| formula | symmetry | method | remark | result |
|---|---|---|---|---|
| orthorhombic MoGe3Cu2 | Amm2 | ML-r2SCAN meta-GGA | - | formation energy 0.04 eV/atom |
| indium silicon gallium oxide glass (In0.69Si0.27Ga0.04O1.635) | - | ML-r2SCAN+rVV10 | a learned potential made the glass | mass density (ρ) 5.62 g cm⁻³ |
| Ni-B-Ti glass (29 at.% B and 14 at.% Ti, balance Ni) | - | ML-r2SCAN meta-GGA | a learned potential made the glass | mass density (ρ) 7.31 g cm⁻³ |
| Im-3m Fe(110) on P21/m Bi2In4S9(001) | - | ML-r2SCAN+rVV10 | this method failed a lab check | work of separation 2.24 J/m² |